Machine-learning estimates for real and hypothetical materials (not calculations).

tetragonal Mn₃RhSn₃ (P4₂/mbc, No. 135)
functional: ML-r2SCAN meta-GGA
bulk resistivity times mean free path along the axis where the product is largest: 28 ×10⁻¹⁶ Ω m²

orthorhombic Nb₂NiSeTe₄ (Cmcm, No. 63)
functional: ML-r2SCAN+rVV10
bulk resistivity times mean free path along the axis where the product is largest: 209 ×10⁻¹⁶ Ω m²

Bi2AsTe4 (Pbam)
functional: ML-r2SCAN meta-GGA
bulk resistivity times mean free path along the axis where the product is largest: 43 ×10⁻¹⁶ Ω m²

orthorhombic Mg₁₆Fe₈Sn₁₆Ru₇Rh (Pmmm, No. 47)
functional: ML-r2SCAN meta-GGA
bulk resistivity times mean free path along the axis where the product is largest: 90 ×10⁻¹⁶ Ω m²

tetragonal WPd₅Zn₄ (P4/mmm, No. 123)
functional: ML-r2SCAN meta-GGA
bulk resistivity times mean free path along the axis where the product is largest: 16 ×10⁻¹⁶ Ω m²

trigonal Al₃Zn₈Sn (P3m1, No. 156)
functional: ML-r2SCAN meta-GGA
bulk resistivity times mean free path along the axis where the product is largest: 12 ×10⁻¹⁶ Ω m²

orthorhombic Ti₂PtAl (Immm, No. 71)
functional: ML-r2SCAN meta-GGA
bulk resistivity times mean free path along the axis where the product is largest: 20 ×10⁻¹⁶ Ω m²

tetragonal NbPt₇ (I4/mmm, No. 139)
functional: ML-r2SCAN meta-GGA
bulk resistivity times mean free path along the axis where the product is largest: 17 ×10⁻¹⁶ Ω m²

tetragonal TiTaMn (I4mm, No. 107)
functional: ML-r2SCAN meta-GGA
bulk resistivity times mean free path along the axis where the product is largest: 15 ×10⁻¹⁶ Ω m²

Zr3Ge4Sb2P2 (Pm)
functional: ML-r2SCAN meta-GGA
bulk resistivity times mean free path along the axis where the product is largest: 163 ×10⁻¹⁶ Ω m²

Mn4TiTe8 (P-3m1)
functional: ML-r2SCAN+rVV10
bulk resistivity times mean free path along the axis where the product is largest: 38 ×10⁻¹⁶ Ω m²

rhombohedral Cu₆In₈Si (R3̄, No. 148)
functional: ML-r2SCAN meta-GGA
bulk resistivity times mean free path along the axis where the product is largest: 17 ×10⁻¹⁶ Ω m²

tetragonal HfCu₂Ca (P4/mmm, No. 123)
functional: ML-r2SCAN meta-GGA
bulk resistivity times mean free path along the axis where the product is largest: 25 ×10⁻¹⁶ Ω m²

hexagonal Pt₂GaTe (P6̄m2, No. 187)
functional: ML-r2SCAN meta-GGA
bulk resistivity times mean free path along the axis where the product is largest: 15 ×10⁻¹⁶ Ω m²

tetragonal MnNi₆Ge (P4/mmm, No. 123)
functional: ML-r2SCAN meta-GGA
bulk resistivity times mean free path along the axis where the product is largest: 12 ×10⁻¹⁶ Ω m²

tetragonal BaMgSi (P4/nmm, No. 129)
functional: ML-r2SCAN meta-GGA
bulk resistivity times mean free path along the axis where the product is largest: 353 ×10⁻¹⁶ Ω m²

TaPd6Te2 (I4mm)
functional: ML-r2SCAN meta-GGA
bulk resistivity times mean free path along the axis where the product is largest: 75 ×10⁻¹⁶ Ω m²

Ca3NZn6Ge4 (Imm2)
functional: ML-r2SCAN meta-GGA
bulk resistivity times mean free path along the axis where the product is largest: 117 ×10⁻¹⁶ Ω m²

orthorhombic TaNiGe (Ima2, No. 46)
functional: ML-r2SCAN meta-GGA
bulk resistivity times mean free path along the axis where the product is largest: 30 ×10⁻¹⁶ Ω m²

Sr8Zn16Cu3Ag9Hg4 (I4/mmm)
functional: ML-r2SCAN meta-GGA
bulk resistivity times mean free path along the axis where the product is largest: 32 ×10⁻¹⁶ Ω m²

tetragonal Mn₃Zn₅ (I4/mmm, No. 139)
functional: ML-r2SCAN meta-GGA
bulk resistivity times mean free path along the axis where the product is largest: 16 ×10⁻¹⁶ Ω m²

ScWB4 (Immm)
functional: ML-r2SCAN meta-GGA
bulk resistivity times mean free path along the axis where the product is largest: 13 ×10⁻¹⁶ Ω m²

orthorhombic Ce₂Al₉Ni₅Rh₂ (Pbam, No. 55)
functional: ML-r2SCAN meta-GGA
bulk resistivity times mean free path along the axis where the product is largest: 53 ×10⁻¹⁶ Ω m²

PdBiPt3 (Cmcm)
functional: ML-r2SCAN meta-GGA
bulk resistivity times mean free path along the axis where the product is largest: 21 ×10⁻¹⁶ Ω m²